Values estimated by a neural network for materials that may not exist (not calculations).

At the ML-HSE06 level, MgSrBaTeO$_6$ in F$\bar{4}$3m, cubic (remark: without LO-TO splitting) shows a maximum zone-center phonon frequency (no LO-TO splitting) of 775 1/cm.

According to ML-RPBE, a (10$\bar{1}$0)-oriented surface of Hf$_3$NiAl$_3$Ge$_2$ (hafnium nickel aluminum germanide) in P$\bar{6}$2m, hexagonal has a DFT-RPBE adsorption energy E$_{ads}$ of N of -1.85 eV.